Surrogate-model predictions

estimated HSE06 gives the nearest-neighbour configuration of the H interstitial and the Mn_i defect in HfO2 [Pca21] (remark: shallow levels aren't counted) a ε(-1/-2) above the valence band maximum of 4.76 eV.

ML-HSE06 gives a single F interstitial as a nearest neighbour of an extra F atom between lattice sites in wurtzite ZnO an energy released by the reaction F_i(0) + F_i(0) → F_i–F_i(0) of 1.67 eV.

surrogate HSE06 gives a Te atom occupying a Si site beside S at a C site in 4H-SiC a fixed-charge binding energy for S_C(+1) + Te_Si(0) → S_C–Te_Si(+1) of 1.02 eV.

ML-HSE06 gives the Co interstitial as a nearest neighbour of Sn occupying one Ga site in zinc-blende GaAs a binding energy (positive if they attract) (Fermi level at the conduction band's bottom) of -0.15 eV.